Surrogate-model predictions

When Th (110) deposited on Gd₂Sn₂O₇ (110) is calculated with estimated r²SCAN+rVV10 (remark: this method failed a lab check: work of separation), the work of separation is 4.01 J/m².
We ran estimated r²SCAN+rVV10 on PtCoO₂ (0001) deposited on LaCd (111) and found that its work of separation is 4.6 J/m².